Estimates, from a fitted model

Moreover, Se$_{0.91}$Te$_{0.09}$ has an ML-estimated direct gap of 1.60 eV.